orthorhombic W2Lu2O9 in Cmc21, orthorhombic, single Lu ↔ W site swap, charge: 0 | ML-DFT-r2SCAN | energy required to interchange two atoms on nearby lattice sites: 3.25 eV
In3BSb4 in P-43m, B and In on each other's sites, charge: 0 | ML-r2SCAN+rVV10 | energy required to interchange two atoms on nearby lattice sites: 1.75 eV
rhombohedral Al7Au2Y3 in R-3m, rhombohedral, single Au ↔ Al site swap, charge: 0 | ML-DFT-r2SCAN | energy required to interchange two atoms on nearby lattice sites: 0.64 eV
TiTa4W3 in Pmmm, Ti and W on each other's sites, charge: 0 | ML-DFT-r2SCAN | energy required to interchange two atoms on nearby lattice sites: -0.20 eV
Sc3Ti2Al2Sb3N7 in C2, Sc and Sb on each other's sites, charge: 0 | ML-DFT-r2SCAN | energy required to interchange two atoms on nearby lattice sites: 3.54 eV
triclinic Ag7GaCd21 in P-1, triclinic, single Ag ↔ Cd site swap, charge: 0 | ML-DFT-r2SCAN | energy required to interchange two atoms on nearby lattice sites: -0.13 eV
hexagonal In2Pd4ZrHf in P-6m2, hexagonal, single Pd ↔ Zr site swap, charge: 0 | ML-DFT-r2SCAN | energy required to interchange two atoms on nearby lattice sites: 1.69 eV
hexagonal In2PtY6 in P-62m, hexagonal, single Pt ↔ Y site swap, charge: 0 | ML-DFT-r2SCAN | energy required to interchange two atoms on nearby lattice sites: 2.87 eV
NaBC in P63/mmc, C and B on each other's sites, charge: 0 | ML-DFT-r2SCAN | energy required to interchange two atoms on nearby lattice sites: 1.33 eV
monoclinic FrGe3TePdPb in C2/m, monoclinic, single Pd ↔ Te site swap, charge: 0 | ML-DFT-r2SCAN | energy required to interchange two atoms on nearby lattice sites: 1.24 eV
orthorhombic ordered Mg0.5Hg0.5Se in Pmn21, orthorhombic, single Mg ↔ Hg site swap, charge: 0 | ML-r2SCAN+rVV10 | energy required to interchange two atoms on nearby lattice sites: -0.01 eV
triclinic ZnLi10P4S16 in P1, triclinic, single Li ↔ P site swap, charge: 0 | ML-r2SCAN+rVV10 | energy required to interchange two atoms on nearby lattice sites: 2.50 eV
orthorhombic UReSiPb4O16 in Imm2, orthorhombic, single Pb ↔ Si site swap, charge: 0 | ML-DFT-r2SCAN | energy required to interchange two atoms on nearby lattice sites: 1.68 eV
monoclinic SnMg4S6 in Cc, monoclinic, single Sn ↔ Mg site swap, charge: 0 | ML-DFT-r2SCAN | energy required to interchange two atoms on nearby lattice sites: 1.38 eV
orthorhombic ZrYN2 in Pnma, orthorhombic, single Zr ↔ Y site swap, charge: 0 | ML-DFT-r2SCAN | energy required to interchange two atoms on nearby lattice sites: 0.26 eV
LaZr2RuSb in P4/nmm, Sb and La on each other's sites, charge: 0 | ML-DFT-r2SCAN | energy required to interchange two atoms on nearby lattice sites: 3.13 eV
tetragonal Ti2MgBaO6 in P4/mmm, tetragonal, single Ba ↔ Mg site swap, charge: 0 | ML-DFT-r2SCAN | energy required to interchange two atoms on nearby lattice sites: 2.88 eV
tetragonal silicon dioxide (SiO2) in I-42d, tetragonal, single O ↔ Si site swap, charge: 0 | ML-DFT-r2SCAN | energy required to interchange two atoms on nearby lattice sites: 12.04 eV
cubic NiSnAs in F-43m, cubic, single Sn ↔ As site swap, charge: 0 | ML-DFT-r2SCAN | energy required to interchange two atoms on nearby lattice sites: 0.40 eV
rhombohedral VHgO3 in R-3, rhombohedral, single Hg ↔ V site swap, charge: 0 | ML-DFT-r2SCAN | energy required to interchange two atoms on nearby lattice sites: 3.05 eV
tetragonal Cu4SiP8 in I41/a, tetragonal, single Cu ↔ Si site swap, charge: 0 | ML-DFT-r2SCAN | energy required to interchange two atoms on nearby lattice sites: 2.60 eV
Hf5Pb3 in P63/mcm, Pb and Hf on each other's sites, charge: 0 | ML-DFT-r2SCAN | energy required to interchange two atoms on nearby lattice sites: 2.32 eV
monoclinic PtSbS4 in C2/m, monoclinic, single Pt ↔ Sb site swap, charge: 0 | ML-r2SCAN+rVV10 | energy required to interchange two atoms on nearby lattice sites: 0.66 eV
monoclinic C7H4BrN3O2 in P21/c, monoclinic, single C ↔ Br site swap, charge: 0 | ML-DFT-r2SCAN | energy required to interchange two atoms on nearby lattice sites: 3.29 eV